ScSbO4 in I-4m2 | ML-HSE | formation energy from the elements -2.34 eV/atom
Be₈BPO₆N₄ in P2₁, monoclinic | ML-r²SCAN | formation energy from the elements -2.24 eV/atom
CeZnTl in P6₃/mmc, hexagonal | ML-r²SCAN | formation energy from the elements -0.39 eV/atom
K2Ti3V3IrC3 in C2/m | ML-r²SCAN | formation energy from the elements -0.41 eV/atom
Mg₄Sn₅Te₃S₆O in Cm, monoclinic | ML-r²SCAN | formation energy from the elements -0.94 eV/atom
CaPdAlSb₂ in I-4m2, tetragonal | ML-r²SCAN | formation energy from the elements -0.61 eV/atom
Co4Ni2C5 in Pmm2 | ML-r²SCAN | formation energy from the elements 0.19 eV/atom
SiSn₇Te₁₄S in P-1, triclinic | ML-r²SCAN | formation energy from the elements -0.19 eV/atom